Machine-learning estimates, not calculations

Crystal & Functional & Remark & Work of separation [J/m2] \\
\hline
hexagonal AuSn (10$\bar{1}$0) grown on orthorhombic BaPd (010) & estimated r²SCAN+rVV10 & - & 1.53 \\
Fe (110)/O-terminated PtCoO$_2$ (0001) interface & estimated r²SCAN+rVV10 & this method has passed no lab check, and failed one on pairs that react & 4.05 \\